According to ML-DFT-r2SCAN, the Be3Al/a-SiO2 interface (remark: a learned potential made the glass) has an unrelaxed W_sep of 1.45 J/m².
According to ML-DFT-r2SCAN, the crystalline Zr3WN4/a-Al2O3 interface, interfacial oxygen 2 nm⁻² (remark: a learned potential made the glass) has an unrelaxed W_sep of 3.68 J/m².
At the ML-DFT-r2SCAN level, the largely disordered LaMg/a-HfO2 interface, interfacial oxygen 4.5 nm⁻² (remark: a learned potential made the glass) shows an unrelaxed W_sep of 3.41 J/m².
At the ML-DFT-r2SCAN level, the crystalline tantalum nitride/a-SiO2 interface (remark: a learned potential made the glass) shows an unrelaxed W_sep of 0.58 J/m².
At the ML-DFT-r2SCAN level, the crystalline MoW/a-ZrO2 interface, interfacial oxygen 2 nm⁻² (remark: a learned potential made the glass) shows an unrelaxed W_sep of 3.03 J/m².
At the ML-DFT-r2SCAN level, the crystalline WZrN2/a-ZrO2 interface (remark: a learned potential made the glass) shows an unrelaxed W_sep of 1.66 J/m².
At the ML-DFT-r2SCAN level, the largely disordered Pt3Sr/a-HfO2 interface, interfacial oxygen 4.5 nm⁻² (remark: a learned potential made the glass) shows an unrelaxed W_sep of 2.96 J/m².
At the ML-DFT-r2SCAN level, crystalline YZrN2 on amorphous Al2O3 (remark: a learned potential made the glass) shows an unrelaxed W_sep of 1.92 J/m².
According to ML-DFT-r2SCAN, crystalline Re3Zn on amorphous ZrO2 (remark: a learned potential made the glass) has an unrelaxed W_sep of 2.01 J/m².
According to ML-DFT-r2SCAN, the La3Ir/a-Al2O3 interface (remark: a learned potential made the glass) has an unrelaxed W_sep of 2.76 J/m².
According to ML-DFT-r2SCAN, the crystalline palladium/a-Al2O3 interface (remark: a learned potential made the glass) has an unrelaxed W_sep of 0.98 J/m².
According to ML-DFT-r2SCAN, the crystalline TlNbN2/a-HfO2 interface (remark: a learned potential made the glass) has an unrelaxed W_sep of 1.51 J/m².
According to ML-DFT-r2SCAN, the BeIn/a-SiO2 interface (remark: a learned potential made the glass) has an unrelaxed W_sep of 0.41 J/m².
According to ML-DFT-r2SCAN, the Al3Ba/a-ZrO2 interface (remark: a learned potential made the glass) has an unrelaxed W_sep of 1.78 J/m².
At the ML-DFT-r2SCAN level, Sr3Hf on amorphous ZrO2 (remark: a learned potential made the glass) shows an unrelaxed W_sep of 3.29 J/m².
At the ML-DFT-r2SCAN level, crystalline TaRu on amorphous ZrO2 with 4.5 O/nm² between them (remark: a learned potential made the glass) shows an unrelaxed W_sep of 3.44 J/m².
At the ML-DFT-r2SCAN level, Cr3Hf on amorphous ZrO2 with 2 O/nm² between them (remark: a learned potential made the glass) shows an unrelaxed W_sep of 3.80 J/m².
According to ML-DFT-r2SCAN, the crystalline Nb3TaC4/a-Al2O3 interface (remark: a learned potential made the glass) has an unrelaxed W_sep of 1.23 J/m².
At the ML-DFT-r2SCAN level, ZrSn on amorphous ZrO2 (remark: a learned potential made the glass) shows an unrelaxed W_sep of 1.96 J/m².
At the ML-DFT-r2SCAN level, the LaTi/a-Al2O3 interface, interfacial oxygen 4.5 nm⁻² (remark: a learned potential made the glass) shows an unrelaxed W_sep of 2.92 J/m².
At the ML-DFT-r2SCAN level, the crystalline MoZrN2/a-ZrO2 interface (remark: a learned potential made the glass) shows an unrelaxed W_sep of 2.76 J/m².
At the ML-DFT-r2SCAN level, VSr on amorphous HfO2 (remark: a learned potential made the glass) shows an unrelaxed W_sep of 2.64 J/m².
At the ML-DFT-r2SCAN level, the Mo3La/a-Al2O3 interface, interfacial oxygen 2 nm⁻² (remark: a learned potential made the glass) shows an unrelaxed W_sep of 2.59 J/m².
At the ML-DFT-r2SCAN level, the crystalline NbYC2/a-HfO2 interface (remark: a learned potential made the glass) shows an unrelaxed W_sep of 2.49 J/m².